crystal & symmetry & method & result \\
\hline
Zn$_2$Ge$_2$S$_6$ & R-3, No. 148 & ML-r²SCAN and r²SCAN+rVV10 & highest polar LO phonon frequency 396 cm⁻¹ \\
RuW$_2$Se$_4$O$_2$ & Pa-3, No. 205 & ML-r²SCAN & R at λ = 633 nm 35.7 % \\